Estimates, from a fitted model

For each compound: ML-estimated dielectric constant; ML-estimated volume modulus [GPa]; ML-estimated enthalpy of formation from the elements [eV/atom]
chromium manganese tantalum oxide (CrMnTaO$_{6}$) | 22.2, 187, -2.50
AgIn$_{3}$K$_{6}$O$_{5}$S$_{3}$ | 9.6, 38.6, -1.48
Br$_{6}$Ca$_{4}$H$_{6}$Te | 8.2, 20.9, -1.38
potassium tungsten sulfide (K$_{6}$W$_{11}$S$_{36}$) | 10.5, 18.7, -0.70
O$_{6}$PbSiTe | 19.9, 117, -1.85
CoPbSm₂O₅ | 26.3, 120, -2.60
nickel vanadium fluoride (NiV$_{2}$F$_{12}$) (P$\bar{1}$) | 5.5, 20.7, -2.62
ordered Ca$_{0.5}$Sr$_{0.5}$HO$_{4}$P | 8.2, 67, -2.71
hafnium yttrium oxide (Hf$_{0.85}$Y$_{0.15}$O$_{1.943}$) | 21.9, 186, -3.84
manganese vanadium oxide (Mn$_{0.02}$V$_{0.98}$O$_{1.01}$) | 13.0, 188, -2.26
strontium chromium sulfide (SrCr$_{2}$S$_{4}$) (Fd$\bar{3}$m) | 10.9, 77, -1.33
Ge$_{2}$MgO$_{6}$Sr (C2/c) | 8.6, 99, -2.58
tin titanium oxide (Sn$_{0.94}$Ti$_{0.06}$O$_{2}$) | 14.3, 209, -2.05
Ag$_{9}$Co$_{2}$La$_{2}$O$_{18}$P$_{3}$ | 11.1, 98, -1.71
barium yttrium oxide (BaY$_{2}$O$_{4}$) | 18.0, 119, -3.68
BaIn2P4O11.2S2.8 | 7.7, 41.8, -2.22
O$_{5}$SiSnSr (C2/c) | 14.8, 111, -2.85
dysprosium rhodium oxide (DyRhO$_{3}$) | 14.5, 200, -2.50
ytterbium tantalum tin oxide (YbTaSnO$_{6}$) | 19.5, 174, -3.00
lanthanum bismuth oxide (LaBiO$_{3}$) | 36.0, 74, -2.50
iron ruthenium oxide (Fe$_{2}$Ru$_{3}$O$_{8}$) | 18.2, 235, -1.33
Cl$_{5}$Pr$_{3}$Te$_{4}$ | 12.5, 41.5, -1.91
lithium hafnium cobalt oxide (Li$_{2}$HfCoO$_{4}$) | 15.8, 129, -2.60
Ba$_{2}$ClHO$_{6}$ | 8.8, 44.3, -1.72
Na4Li2Ti2O7 | 9.5, 66, -2.56
Bi0.17Y0.83VO4 (I41/amd) | 13.9, 129, -2.98
ordered GaSb$_{0.6}$As$_{0.4}$ | 15.0, 65, -0.29
Ag$_{0.3}$B$_{0.059}$Li$_{2.7}$O$_{4.089}$Sb | 10.8, 92, -1.99
indium lead oxide (InPb$_{2}$O$_{4}$) | 20.7, 64, -1.37
silver molybdenum sodium oxide (Ag$_{1.22}$MoNa$_{0.78}$O$_{4}$) | 8.8, 63, -1.58
MgP2O6 | 5.6, 76, -2.73
Lu$_{2}$O$_{13}$Si$_{3}$Ti$_{2}$ | 11.7, 160, -3.39